# Machine-learning estimates for possibly hypothetical materials (not calculations)

[ML-r2SCAN meta-GGA] ReZr/Al2O3 (remark: a learned potential made the glass; this method failed a lab check): WF_eff = 3.64 eV
[ML-r2SCAN meta-GGA] W3Re on amorphous ZrO2 (remark: a learned potential made the glass; this method failed a lab check): WF_eff = 4.08 eV
[ML-r2SCAN meta-GGA] Cu3Co/ZrO2 (remark: a learned potential made the glass; this method failed a lab check): WF_eff = 4.14 eV
[ML-r2SCAN meta-GGA] crystalline Ti3WC4/ZrO2, with 4.5 O/nm² at the interface (remark: a learned potential made the glass; this method failed a lab check): WF_eff = 3.74 eV
[ML-r2SCAN meta-GGA] V3Ba/ZrO2, with 7 O/nm² at the interface (remark: a learned potential made the glass; this method failed a lab check): WF_eff = 3.52 eV
[ML-r2SCAN meta-GGA] crystalline Ta3Pt on amorphous Al2O3 with 7 O/nm² between them (remark: a learned potential made the glass; this method failed a lab check): WF_eff = 4.36 eV
[ML-r2SCAN meta-GGA] Al3Hf/HfO2, with 7 O/nm² at the interface (remark: a learned potential made the glass; this method failed a lab check): WF_eff = 3.47 eV
[ML-r2SCAN meta-GGA] SiNb on amorphous SiO2 (remark: a learned potential made the glass; this method failed a lab check): WF_eff = 4.26 eV
[ML-r2SCAN meta-GGA] crystalline Hf3RhC4/Al2O3, with 2 O/nm² at the interface (remark: a learned potential made the glass; this method failed a lab check): WF_eff = 3.73 eV
[ML-r2SCAN meta-GGA] largely disordered TlZr/Al2O3 (remark: a learned potential made the glass; this method failed a lab check): WF_eff = 3.72 eV
[ML-r2SCAN meta-GGA] Bi3Ru/HfO2 (remark: a learned potential made the glass; this method failed a lab check): WF_eff = 4.33 eV
[ML-r2SCAN meta-GGA] crystalline Ru/HfSiO4, with 2 O/nm² at the interface (remark: a learned potential made the glass; this method failed a lab check): WF_eff = 5.04 eV
[ML-r2SCAN meta-GGA] NiV/HfSiO4 (remark: a learned potential made the glass; this method failed a lab check): WF_eff = 4.33 eV
[ML-r2SCAN meta-GGA] crystalline Ti3YC4/ZrO2, with 7 O/nm² at the interface (remark: a learned potential made the glass; this method failed a lab check): WF_eff = 3.78 eV
[ML-r2SCAN meta-GGA] AgZr/ZrO2, with 2 O/nm² at the interface (remark: a learned potential made the glass; this method failed a lab check): WF_eff = 3.62 eV
[ML-r2SCAN meta-GGA] V3Ir/HfO2, with 4.5 O/nm² at the interface (remark: a learned potential made the glass; this method failed a lab check): WF_eff = 4.19 eV
[ML-r2SCAN meta-GGA] Ir3Rh/ZrO2 (remark: a learned potential made the glass; this method failed a lab check): WF_eff = 4.81 eV
[ML-r2SCAN meta-GGA] crystalline AlMo/Al2O3 (remark: a learned potential made the glass; this method failed a lab check): WF_eff = 3.95 eV
[ML-r2SCAN meta-GGA] largely disordered Zr3Tc/Al2O3 (remark: a learned potential made the glass; this method failed a lab check): WF_eff = 3.58 eV
[ML-r2SCAN meta-GGA] crystalline TaWN2/HfO2 (remark: a learned potential made the glass; this method failed a lab check): WF_eff = 4.60 eV
[ML-r2SCAN meta-GGA] Nb3Pt/HfO2, with 2 O/nm² at the interface (remark: a learned potential made the glass; this method failed a lab check): WF_eff = 3.95 eV
[ML-r2SCAN meta-GGA] IrOs/Al2O3 (remark: a learned potential made the glass; this method failed a lab check): WF_eff = 4.76 eV
[ML-r2SCAN meta-GGA] Ta3Al/HfSiO4 (remark: a learned potential made the glass; this method failed a lab check): WF_eff = 4.06 eV
[ML-r2SCAN meta-GGA] Pt3Si/HfSiO4, with 7 O/nm² at the interface (remark: a learned potential made the glass; this method failed a lab check): WF_eff = 6.07 eV